Estimates, from a fitted model

Columns: ML-estimated photoemission threshold [eV]; ML-estimated Debye temperature [K]; ML-estimated Young's modulus [GPa]; ML-estimated band gap [electronvolts]
Ga5Al6Sb11: 5.1, 283, 77, 1.2
CCs6NSnBr3 (Pm-3m): 3.4, 107, 15.9, 2.0
Y6K9CsI28: 6.2, 117, 15.5, 3.5
CdCl: 7.2, 160, 25.6, 3.5
Ga0.99Be0.01As: 5.5, 345, 111, 1.4
CsLa2Ag3S5: 5.0, 218, 56, 2.4
N2TeSOP2: 6.6, 280, 48.1, 2.9
V4RbOF9: 5.2, 383, 89, 2.3
Mg4NaSb3: 4.3, 227, 36.5, 0.9
Fe0.8835Mn0.0465O: 4.6, 463, 143, 1.2
Si2NF5: 9.5, 333, 37.8, 8.5
Li4Sr2ZnSi2N6: 3.3, 557, 162, 3.7
SiH6CNCl3: 7.7, 222, 11.8, 5.9
HfH6CBr3N: 6.5, 182, 19.4, 3.0
Ti3N4: 4.6, 768, 372, 0.9
ZrS0.2Se1.8: 6.2, 224, 59, 1.1